formula & symmetry & theory & predicted band gap [eV] \\
\hline
Ra2H3I & C222 & ML-DFT-HSE06 & 3.56 \\